Calculated results with some random noise added

Q: What does approximate HSE give for an O interstitial defect paired with a Te substitutional (Oᵢ–Te(Si)) in c-Si?
A: The binding energy (Te(Si)²⁺ + Oᵢ⁰ → (Te(Si)-Oᵢ)²⁺, isolated defects minus complex) is 0.17 eV.

Task: estimate the approximate HSE result for La on the Zr site paired with Hf on the Zr site (LaZr–HfZr) in monoclinic ZrO₂ (remark: the host may rearrange around La_Zr(+2)).
Answer: binding energy (Fermi level at the host's own trapped hole's level, isolated defects minus complex) 0.09 eV

Task: estimate the approximate HSE result for an oxygen divacancy (VO–VO) in ferroelectric orthorhombic HfO₂.
Answer: binding energy (neutral defects, isolated defects minus complex) -0.21 eV

Task: estimate the approximate HSE result for W on the In site paired with Sn on the Ga site (WIn–SnGa) in ZnGaInO₄ (P2/m) (ordered alloy phase) (remark: Sn_Ga–W_In(+2) can rearrange into a lower defect).
Answer: binding energy (neutral defects, isolated defects minus complex) -0.06 eV

Task: estimate the approximate HSE result for Al on In's site next to N on O's site in bixbyite In2O3 (Ia-3) (remark: the host may rearrange around Al_In–N_O(+3)).
Answer: binding energy (Al(In)⁰ + N(O)³⁺ → (Al(In)-N(O))³⁺, isolated defects minus complex) 1.24 eV

Q: What does approximate HSE give for La on the Hf site paired with Al on the Hf site (LaHf–AlHf) in ZrHfO₄ (Pc) (ordered alloy phase) (remark: the host may rearrange around Al_Hf–La_Hf(0))?
A: The binding energy (neutral defects, isolated defects minus complex) is 1.91 eV.

Q: What does approximate HSE give for Hf on Si's site next to a vacancy of Si in α-quartz SiO2 (P3221) (remark: the host may rearrange around Hf_Si–v_Si(-1); Hf_Si–v_Si can rearrange into a lower defect)?
A: The binding energy (Fermi energy at mid-gap, isolated defects minus complex) is 3.96 eV.

Task: estimate the approximate HSE result for a vacant O site paired with N on the O site (VO–NO) in rutile SnO₂ (P4₂/mnm).
Answer: binding energy (N(O)⁰ + Va(O)⁺ → (N(O)-Va(O))⁺, isolated defects minus complex) 1.16 eV

Q: What does approximate HSE give for a S substitutional paired with a N substitutional (SC–NC) in C (Fd3̄m)?
A: The binding energy (N(C)⁺ + S(C)⁺ → (N(C)-S(C))²⁺, isolated defects minus complex) is 0.45 eV.

Q: What does approximate HSE give for a vacancy of C next to a vacancy of C in 4H-SiC (P63mc)?
A: The binding energy (Va(C)⁰ + Va(C)⁰ → (Va(C)-Va(C))⁰, isolated defects minus complex) is 1.79 eV.

Q: What does approximate HSE give for N on O's site next to interstitial Ga in β-Ga2O3 (C2/m)?
A: The binding energy (N(O)⁻ + Gaᵢ³⁺ → (N(O)-Gaᵢ)²⁺, isolated defects minus complex) is 2.35 eV.

Task: estimate the approximate HSE result for In on Ga's site next to interstitial F in wurtzite GaN (P63mc) (remark: In_Ga–F_i can rearrange into a lower defect; F_i can rearrange into a lower defect).
Answer: binding energy (Fermi energy at the conduction band edge, isolated defects minus complex) 0.59 eV

Q: What does approximate HSE give for a Cu interstitial defect paired with C on the O site (Cuᵢ–C(O)) in sapphire (Al₂O₃) (remark: a level of C_O–Cu_i may be missing)?
A: The binding energy (C(O)⁻ + Cuᵢ⁺ → (C(O)-Cuᵢ)⁰, isolated defects minus complex) is 2.11 eV.

Q: What does approximate HSE give for Mg on Si's site next to P on Si's site in beta-Si3N4 (P63/m)?
A: The binding energy (Mg(Si)²⁻ + P(Si)⁺ → (Mg(Si)-P(Si))⁻, isolated defects minus complex) is 1.23 eV.

Q: What does approximate HSE give for N on B's site next to interstitial H in h-BN (P63/mmc)?
A: The binding energy (N(B)⁰ + Hᵢ⁰ → (N(B)-Hᵢ)⁰, isolated defects minus complex) is 2.29 eV.

Q: What does approximate HSE give for Si on B's site next to interstitial H in cubic BAs (F-43m)?
A: The binding energy (Si(B)⁺ + Hᵢ⁻ → (Si(B)-Hᵢ)⁰, isolated defects minus complex) is 1.48 eV.

Q: What does approximate HSE give for Se on As's site next to Sn on Ga's site in zinc-blende GaAs (F-43m)?
A: The binding energy (Fermi energy at the valence band edge, isolated defects minus complex) is -0.62 eV.

Q: What does approximate HSE give for Nb on the W site paired with Cl on the S site (NbW–ClS) in 2H-WS₂ (P6₃/mmc)?
A: The binding energy (Fermi energy at mid-gap, isolated defects minus complex) is 0.98 eV.

Q: What does approximate HSE give for a vacant O site paired with Mg on the Al site (VO–MgAl) in rhombohedral AlLaO₃ (R3̄c)?
A: The binding energy (Mg(Al)⁰ + Va(O)²⁺ → (Mg(Al)-Va(O))²⁺, isolated defects minus complex) is 0.23 eV.

Task: estimate the approximate HSE result for Ti on the Hf site paired with Al on the Si site (TiHf–AlSi) in zircon-type HfSiO₄.
Answer: binding energy (Fermi energy at the conduction band edge, isolated defects minus complex) -0.73 eV

Task: estimate the approximate HSE result for Ga on Zn's site next to a vacancy of Zn in wurtzite ZnO (P63mc).
Answer: binding energy (Ga(Zn)⁺ + Va(Zn)⁰ → (Ga(Zn)-Va(Zn))⁺, isolated defects minus complex) 0.3 eV

Q: What does approximate HSE give for a vacant O site paired with F on the O site (VO–FO) in α-quartz GeO₂?
A: The binding energy (F(O)⁺ + Va(O)⁰ → (F(O)-Va(O))⁺, isolated defects minus complex) is 0.44 eV.